Machine-learning estimates, not calculations

## R-3m Ti<sub>8</sub>C<sub>5</sub>(0001)/P6<sub>3</sub>/mmc Sc<sub>2</sub>O<sub>2</sub>S(0001) interface
surrogate r2SCAN+rVV10 results
remark: this method failed a lab check: work of separation
work of separation: 3.1 J/m^2

## P4/mmm CoPt(101)/P2/c YTaO<sub>4</sub>(010) interface
surrogate r2SCAN+rVV10 results
remark: this method failed a lab check: work of separation
work of separation: 0.7 J/m^2

## Fm-3m Co(111)/Pm-3m Ni<sub>3</sub>Si(111) interface
surrogate r2SCAN+rVV10 results
work of separation: 4.9 J/m^2

## Pm-3m HfIr<sub>3</sub>(100)/Cmcm Pd<sub>3</sub>Te<sub>2</sub>(010) interface
surrogate r2SCAN+rVV10 results
work of separation: 3.6 J/m^2

## P4<sub>2</sub>/mnm TaO<sub>2</sub>(100)/P6<sub>3</sub>/mmc Ti(10-10) interface
surrogate r2SCAN+rVV10 results
work of separation: 3.5 J/m^2

## Pnma YScO<sub>3</sub>(100)/P31c Si<sub>3</sub>N<sub>4</sub>(10-10) interface
surrogate r2SCAN+rVV10 results
work of separation: 3.1 J/m^2

## Pnma Pt3Ge2(100) on I41/a SrZnF4(112)
surrogate r2SCAN+rVV10 results
remark: this method failed a lab check: work of separation
work of separation: 0.9 J/m^2

## Im-3m Nb(100) on I4/mmm Ca4As2O(001)
surrogate r2SCAN+rVV10 results
remark: this method failed a lab check: work of separation
work of separation: 1.4 J/m^2

## I4/mmm MoSi<sub>2</sub>(001)/I4/mmm Ba<sub>2</sub>ZnN<sub>2</sub>(101) interface
surrogate r2SCAN+rVV10 results
remark: this method failed a lab check: work of separation
work of separation: 0.7 J/m^2

## P-1 HfZrO<sub>4</sub>(001) [baddeleyite (001)]/Fm-3m ZrO<sub>2</sub>(110) interface
surrogate r2SCAN+rVV10 results
work of separation: 2.2 J/m^2

## Cmc2<sub>1</sub> WP<sub>2</sub>(111)/P6<sub>3</sub>/m Si<sub>3</sub>N<sub>4</sub>(10-10) interface
surrogate r2SCAN+rVV10 results
remark: this method failed a lab check: work of separation
work of separation: 2.2 J/m^2

## Pm-3m VIr<sub>3</sub>(110)/P4<sub>2</sub>/mnm MgF<sub>2</sub>(110) interface
surrogate r2SCAN+rVV10 results
remark: this method failed a lab check: work of separation
work of separation: 0.8 J/m^2

## Pna2<sub>1</sub> BeSiN<sub>2</sub>(010)/Cmc2<sub>1</sub> Ge<sub>2</sub>ON<sub>2</sub>(010) interface
surrogate r2SCAN+rVV10 results
work of separation: 3.9 J/m^2

## baddeleyite-structured HfO<sub>2</sub>(111)/Sn(100) interface
surrogate r2SCAN+rVV10 results
remark: this method failed a lab check: a work of adhesion's change between two substrates
work of separation: 0.5 J/m^2

## I4/mcm W2B(101) on P-3m1 CaMg2Sb2(10-11)
surrogate r2SCAN+rVV10 results
remark: this method failed a lab check: work of separation
work of separation: 2.1 J/m^2

## Fm-3m Th(111)/P6<sub>3</sub>mc GaN(10-10) interface
surrogate r2SCAN+rVV10 results
remark: this method failed a lab check: work of separation
work of separation: 2.8 J/m^2

## P-4m2 AlGaAs<sub>2</sub>(112) [zincblende (110)]/P-3m1 MgBr<sub>2</sub>(0001) interface
surrogate r2SCAN+rVV10 results
work of separation: 0.2 J/m^2

## P63/mmc PtSn(10-10) on R-3c AlF3(10-14)
surrogate r2SCAN+rVV10 results
remark: this method failed a lab check: work of separation
work of separation: 0.4 J/m^2

## Pnma Ni<sub>2</sub>Si(101)/Cmcm ZrSi<sub>2</sub>(021) interface
surrogate r2SCAN+rVV10 results
work of separation: 3.4 J/m^2

## Cmcm NbB(111)/P6/mmm YCu<sub>5</sub>(10-10) interface
surrogate r2SCAN+rVV10 results
work of separation: 3.2 J/m^2

## I4/mmm In(001)/Fm-3m Au(100) interface
surrogate r2SCAN+rVV10 results
work of separation: 2 J/m^2

## Pnma SrY<sub>2</sub>O<sub>4</sub>(100)/R-3m KYS<sub>2</sub>(0001) interface
surrogate r2SCAN+rVV10 results
work of separation: 0.9 J/m^2

## P63/mmc Cr2AlC(0001) on Cmcm VB(010)
surrogate r2SCAN+rVV10 results
work of separation: 6 J/m^2

## Fd-3m LaPt2(100) on P63/mmc PtSb(10-10)
surrogate r2SCAN+rVV10 results
work of separation: 2.5 J/m^2

## P6/mmm VB2(10-12) on F-43m Li2AgSb(100)
surrogate r2SCAN+rVV10 results
remark: this method failed a lab check: work of separation
work of separation: 2.3 J/m^2

## P-3m1 PtTe<sub>2</sub>(0001)/P-3m1 Ag<sub>2</sub>F(01-11) interface
surrogate r2SCAN+rVV10 results
work of separation: 0.8 J/m^2

## P21212 Pd7Se4(110) on Pnma NiSi(011)
surrogate r2SCAN+rVV10 results
work of separation: 2.6 J/m^2

## P-6m2 MoC(11-20)/Cc Cu<sub>2</sub>GeS<sub>3</sub>(010) interface
surrogate r2SCAN+rVV10 results
remark: this method failed a lab check: work of separation
work of separation: 2.7 J/m^2

## P6<sub>3</sub>/mmc MnTe(0001)/I4/mcm TlInSe<sub>2</sub>(100) interface
surrogate r2SCAN+rVV10 results
work of separation: 0.4 J/m^2

## R-3m KTbS<sub>2</sub>(10-14)/I-42d AgGaTe<sub>2</sub>(110) interface
surrogate r2SCAN+rVV10 results
work of separation: 0.4 J/m^2

## Fm-3m Ni(110) on Im-3m Mo(110)
surrogate r2SCAN+rVV10 results
work of separation: 5.1 J/m^2

## Fd-3m NdPt<sub>2</sub>(100)/P-4m2 AlInP<sub>2</sub>(001) [zincblende (100)] interface
surrogate r2SCAN+rVV10 results
remark: this method failed a lab check: work of separation
work of separation: 2.6 J/m^2